Properties predicted by machine learning for materials that may not exist (not simulated directly).

Crystal, Space group, Method, Optical dielectric constant
ordered Sn0.5Ge0.5S, P2/m, ML-r²SCAN and r²SCAN+rVV10, 11.9
FePTe, P2_1/c, ML-r²SCAN, 21.7